Rough figures, taken from calculations and perturbed at random

Compound, Symmetry, Case, Method, Remark, Result
diamond cubic Si, Fd-3m, "Bi replacing a Si atom next to an extra, interstitial Si atom", approximate HSE06, -, binding energy (attraction positive) for Bi_Si(+1) + Si_i(0) → Bi_Si–Si_i(+1) 0.24 eV
zinc-blende InP, -, N_P-Si_In pair, approximate HSE06, -, binding energy (positive if they attract) (Fermi level at the valence band's top) -0.21 eV
4H-SiC, -, Al on Si's site next to Si on C's site, approximate HSE06, Al_Si–Si_C(+5) may not be converged, binding energy of the pair in charge state +5 1.05 eV
wurtzite ZnO, -, single Cl atom replacing O and a single Zn vacancy side by side, approximate HSE06, -, fixed-charge binding energy (q = +1) 1.37 eV
monoclinic HfO2, P21/c, S on O's site next to interstitial F, approximate HSE06, S_O–F_i can rearrange into a lower defect; F_i can rearrange into a lower defect, equilibrium binding energy at mid-gap 0.15 eV
InGaZnO4, P2/m, "V_Zn vacancy beside Li replacing a Zn atom, an ordered alloy", approximate HSE06, -, binding energy (attraction positive) for Li_Zn(-1) + v_Zn(-1) → Li_Zn–v_Zn(-2) -0.38 eV
bulk hexagonal BN, -, Mg atom occupying a B site beside Mg on the B site, approximate HSE06, Mg_B–Mg_B can rearrange into a lower defect, neutral-state association energy 2.93 eV
α-Al2O3, -, Ca on Al's site next to N on O's site, approximate HSE06, the host may rearrange around Ca_Al–N_O(+2), binding energy of the pair in charge state +2 3 eV
rhombohedral LaAlO3, -, single Sr atom replacing La immediately neighbouring F occupying one O site, approximate HSE06, -, binding energy (positive if they attract) (between neutral defects) 5.41 eV
HfZrO4, Pc, "La on Hf's site next to interstitial H, an ordered alloy", approximate HSE06, -, complex binding energy for total charge -2 0.57 eV
wurtzite GaN, -, B at a site normally held by Ga immediately neighbouring the N monovacancy, approximate HSE06, -, binding energy for B_Ga(0) + v_N(+3) → B_Ga–v_N(+3) 1.67 eV
zinc-blende GaAs, F-43m, sulfur atom occupying an arsenic site beside nitrogen replacing an arsenic atom, approximate HSE06, -, neutral complex dissociation energy -0.24 eV
monoclinic ZrO2, -, nearest-neighbor pair of interstitial hydrogen and fluorine replacing an oxygen atom, approximate HSE06, -, binding energy of the complex formed via F_O(+1) + H_i(+1) → F_O–H_i(+2) 0.05 eV
monoclinic Ga2O3, -, zinc at a gallium site beside a Sn_Ga substitution, approximate HSE06, -, energy gain upon Sn_Ga(+1) + Zn_Ga(-1) → Sn_Ga–Zn_Ga(0) 0.28 eV
zinc-blende SiGe, -, "B occupying one Ge site and the Ge vacancy side by side, an ordered alloy", approximate HSE06, B_Ge–v_Ge(-1) can rearrange into a lower defect; v_Ge(0) can rearrange into a lower defect, binding energy (positive if they attract) (B_Ge(-1) + v_Ge(0) → B_Ge–v_Ge(-1)) 0.07 eV
2H-WSe2, P63/mmc, O on the Se site paired with a missing Se atom, approximate HSE06, -, charge-neutral pair binding energy 0.96 eV
bulk 2H-WS2, -, one H atom in an interstitial position as a nearest neighbour of Mo occupying one W site, approximate HSE06, -, equilibrium binding energy at the valence band's top -0.44 eV
wurtzite AlN, -, nearest-neighbor pair of Y replacing an Al atom and Ca in place of one Al atom, approximate HSE06, -, binding energy (positive if they attract) (Ca_Al(-1) + Y_Al(0) → Ca_Al–Y_Al(-1)) -0.04 eV
anatase TiO2, I41/amd, F in place of one O atom paired with a Mg atom occupying a Ti site, approximate HSE06, -, charge-conserving binding energy for F_O(+1) + Mg_Ti(-2) → F_O–Mg_Ti(-1) 0.6 eV
rock-salt MgO, -, single O vacancy next to the O vacancy, approximate HSE06, -, fixed-charge binding energy for v_O(0) + v_O(0) → v_O–v_O(0) -0.28 eV
diamond-cubic Ge, Fd-3m, single H interstitial adjacent to B on the Ge sublattice, approximate HSE06, -, binding energy (positive if they attract) (between neutral defects) 1.65 eV
bixbyite In2O3, -, Al_In-Ga_In complex, approximate HSE06, -, binding energy for Al_In(0) + Ga_In(0) → Al_In–Ga_In(0) -0.64 eV
zinc-blende CdTe, -, Ga_Cd-V_Te complex, approximate HSE06, -, fixed-charge binding energy for Ga_Cd(+1) + v_Te(+2) → Ga_Cd–v_Te(+3) -0.3 eV